Approximate values from a learned model for real and hypothetical materials.

Calculations on Li₆N₄O₂₄Re₃Tl (space group P6₃mc) with ML-DFT-r2SCAN yield a DFT+SOC formation energy of -1.3 eV/atom.
Calculations on ordered Ba₀.₈Sr₁.₂Zn₃In₄Ga (space group P4mm) with ML-DFT-r2SCAN yield an ε_2 at 0.75 eV excluding the intraband (Drude) term of 41.